These calculated values have been blurred a little, so none is exact

compound & case & theory & remark & energy lowering upon pairing, S_O(+4) + N_i(+2) → S_O–N_i(+6) [eV] \\
\hline
monoclinic HfO2 & N_i defect adjacent to S at a site normally held by O & approximate HSE06 & S_O–N_i(+6) may not be converged; S_O–N_i can rearrange into a lower defect; N_i can rearrange into a lower defect; a level of S_O–N_i may be missing & -1.48 \\